Surrogate-model predictions

{"formula": "Nb(110) [Im3̄m]/Zr₃O(101̄1) [R3̄c] stack", "xc": "estimated r2SCAN+rVV10", "work of interfacial separation [J/m²]": 3.34}
{"formula": "CoAl(110) on top of Pb-terminated PbTiO₃(100)", "xc": "estimated r2SCAN+rVV10", "remark": "this method failed a lab check: a work of adhesion's change between two substrates", "work of separation (WoS) [J/m²]": 1.32}
{"formula": "P63/mmc Tc(0001) on Fm-3m Rh(100)", "xc": "estimated r2SCAN+rVV10", "work of interfacial separation [J/m²]": 5.31}
{"formula": "InTe(111) [Fm3̄m]/Bi₂Te₃(0001) [R3̄m] stack", "xc": "estimated r2SCAN+rVV10", "remark": "this method failed a lab check: work of separation", "work of interfacial separation [J/m²]": 0.54}
{"formula": "Pd(001) on top of Sn-terminated Ti₂SnC(0001)", "xc": "estimated r2SCAN+rVV10", "remark": "this method has passed no lab check, and failed one on pairs that react", "work of separation (WoS) [J/m²]": 3.91}
{"formula": "TiO₂(101) [P4₂/mnm]/SrGeTeO₆(112̄0) [P312] stack", "xc": "estimated r2SCAN+rVV10", "work of interfacial separation [J/m²]": 1.5}
{"formula": "NbAu₂(101̄0) [P6/mmm]/Ru(101̄1) [P6₃/mmc] stack", "xc": "estimated r2SCAN+rVV10", "work of interfacial separation [J/m²]": 5.53}
{"formula": "P-3m1 Ta2C(0001) on Pm-3n W(111)", "xc": "estimated r2SCAN+rVV10", "work of interfacial separation [J/m²]": 5.67}
{"formula": "InGaO₃(0001) [P6₃/mmc]/CrGeTe₃(0001) [R3̄] stack", "xc": "estimated r2SCAN+rVV10", "work of interfacial separation [J/m²]": 0.32}
{"formula": "TiN(001) on top of tetragonal zirconia-type HfO₂(001)", "xc": "estimated r2SCAN+rVV10", "remark": "this method failed a lab check: a work of adhesion's change between two substrates", "work of separation (WoS) [J/m²]": 1.02}
{"formula": "YMg(100) [Pm3̄m]/MoS₂(0001) [P6₃/mmc] stack", "xc": "estimated r2SCAN+rVV10", "remark": "this method failed a lab check: work of separation", "work of interfacial separation [J/m²]": 1.75}
{"formula": "ZrW₂(110) [Fd3̄m]/Mg(0001) [P6₃/mmc] stack", "xc": "estimated r2SCAN+rVV10", "work of interfacial separation [J/m²]": 2.88}
{"formula": "P6/mmm LaZn5(11-21) on 4H SiC(10-10)", "xc": "estimated r2SCAN+rVV10", "remark": "this method failed a lab check: work of separation", "work of interfacial separation [J/m²]": 2.67}
{"formula": "Pm-3m TbHg(100) on C2/c Bi2Ti4O11(100)", "xc": "estimated r2SCAN+rVV10", "remark": "this method failed a lab check: work of separation", "work of interfacial separation [J/m²]": 2.73}
{"formula": "P21/c Pd7Se2(100) on Fm-3m Li2O(111)", "xc": "estimated r2SCAN+rVV10", "remark": "this method failed a lab check: work of separation", "work of interfacial separation [J/m²]": 0.71}
{"formula": "R-3m KSmS2(0001) on Pmmm KAuO2(011)", "xc": "estimated r2SCAN+rVV10", "work of interfacial separation [J/m²]": 0.36}
{"formula": "TaN(101̄0) [P6̄m2]/LaMg(110) [Pm3̄m] stack", "xc": "estimated r2SCAN+rVV10", "work of interfacial separation [J/m²]": 2.44}
{"formula": "Zr₅Te₄(100) [I4/m]/Si₃Ge(112) [P4̄m2] [diamond structure (110)] stack", "xc": "estimated r2SCAN+rVV10", "remark": "this method failed a lab check: work of separation", "work of interfacial separation [J/m²]": 1.44}
{"formula": "Rh(111) on top of C54-type TiSi₂(010)", "xc": "estimated r2SCAN+rVV10", "remark": "this method has passed no lab check, and failed one on pairs that react", "work of separation (WoS) [J/m²]": 4.66}
{"formula": "I4/mcm Cr5B3(101) on Pm-3m YPt3(110)", "xc": "estimated r2SCAN+rVV10", "work of interfacial separation [J/m²]": 4.71}
{"formula": "Cmcm NbB(010) on Fm-3m Al(100)", "xc": "estimated r2SCAN+rVV10", "work of interfacial separation [J/m²]": 3.7}
{"formula": "P-3m1 MgCl2(0001) on P-3m1 BaMg2P2(0001)", "xc": "estimated r2SCAN+rVV10", "work of interfacial separation [J/m²]": 0.23}
{"formula": "Pa(101) [I4/mmm]/Ti₈C₅(011̄2) [R3̄m] stack", "xc": "estimated r2SCAN+rVV10", "work of interfacial separation [J/m²]": 3.52}
{"formula": "Mg₃Sb₂(0001) [P3̄m1]/ZrMo₂O₈(201̄) [C2/c] stack", "xc": "estimated r2SCAN+rVV10", "work of interfacial separation [J/m²]": 1.23}